Rough figures, taken from calculations and perturbed at random

According to approximate HSE06, the 1NN complex of a single C atom replacing O with substitutional Ba on the Hf site in monoclinic HfO2 (P21/c) (remark: Ba_Hf–C_O(-2) has rearranged away from the named sites; the host may rearrange around Ba_Hf–C_O(-2)) has a ε(+2/-2) − E_V of 2.89 eV.
At the approximate HSE06 level, a nearest-neighbor pair of a Ga atom at an interstitial site and Ca substituting for Ga in wurtzite GaN shows a transition level above valence band (+2/0) of 3.21 eV.